Estimates, from a fitted model

For each compound: ML-estimated Debye characteristic temperature [K]; ML-estimated melting point [K]
TmIrGe4Si2 is 310 1239
HoNb is 200 1793
TlTi<sub>2</sub>Se<sub>2</sub> is 230 1531
TbSiSb<sub>2</sub> is 250 1262
BaP3Pd is 300 1328
La3Ga20As6 is 270 903
Dy<sub>3</sub>Ni<sub>4</sub>Ge<sub>4</sub> is 340 1654
Ge<sub>0.7</sub>Sb<sub>0.3</sub> is 260 673
NaRe4Ni3O12 is 450 1593
Pd<sub>4</sub>S<sub>0.5</sub>Se<sub>0.5</sub> is 230 1247
LuNi<sub>0.6664</sub>Co<sub>0.0136</sub>Si<sub>3.13</sub> (space group Cmmm, no. 65) is 480 1576
BaCo<sub>2</sub>C<sub>2</sub> is 360 1585
Ti<sub>2</sub>Al<sub>5</sub>Co<sub>15</sub> is 440 1534
NbCrGe is 430 1881
CrPdB is 450 1674
In<sub>4</sub>Bi<sub>1.8</sub>Sb<sub>1.2</sub>S<sub>10</sub> is 210 1073
Rh2TmSiC is 320 1980
Cs5SnP3 (space group P21/c) is 130 875
Ti<sub>0.88</sub>Mo<sub>0.12</sub> is 310 1634
NdP<sub>2</sub>Ni is 400 1732
CaAlGe (space group P6/mmm, no. 191) is 290 1339
SrNi3N is 290 1431
NbTaPrYZr is 190 1506
Zn<sub>3</sub>Ga<sub>2</sub>Ni<sub>2</sub>O<sub>3</sub> is 330 1260
YMgCu<sub>4</sub> is 320 1155
In(PNi)<sub>2</sub> is 330 1202
SiPbI6 is 100 553
K<sub>3</sub>Al<sub>3</sub>P<sub>10</sub>S<sub>31</sub> is 220 779
Nd<sub>3</sub>ZrZn<sub>33</sub> is 360 1213
PbSrCu2Se2F2 is 240 1194
YCu6.5Ga5.5 is 370 1142
Gd<sub>6</sub>Fe<sub>0.4</sub>Os<sub>0.6</sub>Bi<sub>2</sub> is 170 1479